Properties predicted by machine learning:

When NaLi5MgTe4 [Pmmn] is calculated with ML-r2SCAN, the electronic permittivity is 4.58. We ran ML-r²SCAN+rVV10 on the barium beryllium arsenide BaBe<sub>2</sub>As<sub>2</sub> [Fddd] (remark: without LO-TO splitting) and found that its highest zone-center phonon is 558 cm-1. We ran ML-r2SCAN on Pt<sub>3</sub>Os deposited on amorphous HfO<sub>2</sub> (remark: a learned potential made the glass) and found that its unrelaxed work of separation is 1.60 J/m². We ran ML-r²SCAN with HSE06's shift on a-Hf<sub>23.8</sub>Sc<sub>10.4</sub>Zr<sub>3</sub>O<sub>50.3</sub>N<sub>12.6</sub> (remark: a learned potential made the glass; this method failed a lab check) and found that its predicted Tauc gap is 3.86 eV. When Pd/W site exchange in W-Pd compound WPd<sub>4</sub> [Fm-3m] (charge: 0) is calculated with ML-r2SCAN, the energy to exchange two nearby atoms is 0.47 eV. When the zinc tin phosphide ZnSnP<sub>2</sub> [P-42c] (temperature: 300) is calculated with ML-r²SCAN+rVV10, the mean lattice thermal conductivity with one isotope of each element at 300 K by the Boltzmann equation in r2SCAN is 50 W/(m K). When amorphous In60Ga33Zn7 oxide is calculated with ML-r²SCAN+rVV10 (remark: a learned potential made the glass), the formation energy is -1.84 eV/atom. When Ge<sub>4</sub>PbAu<sub>4</sub> [I4/mmm] is calculated with ML-r2SCAN, the predicted band gap is 0.00 eV. We ran ML-r²SCAN+rVV10 on Zr and Mn on each other's sites in Mn2Zr3S8 [C2/m] (charge: 0) and found that its energy to exchange two nearby atoms is 0.67 eV. We ran ML-r2SCAN on RuNi<sub>3</sub>Cd<sub>4</sub>Sn<sub>8</sub>P<sub>16</sub> [I-4] and found that its shear modulus is 33.2 GPa. We ran ML-r2SCAN on Al as a dilute alloying solute in La [P6<sub>3</sub>/mmc] and found that its heat of solution from its element is -0.65 eV. We ran ML-HSE06 with spin–orbit coupling on In<sub>0.8125</sub>Ga<sub>0.1875</sub>As<sub>0.1875</sub>P<sub>0.8125</sub>/Ga<sub>0.0625</sub>Al<sub>0.9375</sub>As, pseudomorphic on GaAs(001) (remark: this method failed a lab check) and found that its hole barrier from the first layer into the second is 0.29 eV. We ran ML-r²SCAN+rVV10 on the strontium chloride Sr<sub>2</sub>Cl<sub>5</sub> [Pnma] and found that its formation energy is -2.59 eV/atom. We ran ML-r²SCAN with HSE06 band edges on Er on Ca's site in CaTi2O5 [Pbam] (in the growth that favours it most) (remark: further charges may be stable) and found that its formation energy with Fermi level in mid gap is -1.77 eV. We ran ML-r2SCAN on WSiSb(001) [P4/nmm] and found that its work function is 4.61 eV. When VSb<sub>2</sub> on top of ZnO(0001) is calculated with ML-r²SCAN with HSE06 band edges (remark: this method failed a lab check), the electron barrier is -0.50 eV. When the (001) surface of CaCuZn4 [Pmma] is calculated with ML-r2SCAN, the work function is 3.01 eV. When the Ca-La-Sc-Sn compound Ca<sub>10</sub>La<sub>3</sub>ScSn<sub>2</sub> [I4/mcm] is calculated with ML-r2SCAN, the predicted band gap is 0.00 eV. When the (110) facet of titanium tin carbide Ti<sub>3</sub>SnC [Pm-3m] is calculated with ML-RPBE, the adsorption energy of H by RPBE is -0.86 eV. We ran ML-HSE06 with spin-orbit coupling where it matters, over all directions on Hg6Ge2O9Te [Fm-3m] and found that its electron effective mass is 0.232 m_e. We ran ML-HSE06 on amorphous La50Si41Al9 oxide (remark: a learned potential made the glass) and found that its predicted gap with tail states is 5.64 eV. We ran ML-PBEsol on Fe4Ni3PtSi16 [P4/mmm] and found that its shear modulus is 57 GPa. We ran ML-r2SCAN on LaCuGa3 [I-4m2] and found that its plasma frequency is 4.63 eV. When the point defect F<sub>O</sub> in SrSO<sub>4</sub> [Cmcm] is calculated with ML-r²SCAN with HSE06 band edges (remark: further charges may be stable), the transition level above valence band (0/-1) is 3.68 eV.